Cs5U2Cl2F11 [C2/m] | ML-r2SCAN+U | energy separation to the next valence band of the same spin 0.006 eV
As2Se3 [I41md], F on Se's site, in the growth that favours it most | ML-r2SCAN+rVV10 with HSE06 band edges (remark: further charges may be stable) | formation energy (charge +1, Fermi level at VBM) 0.35 eV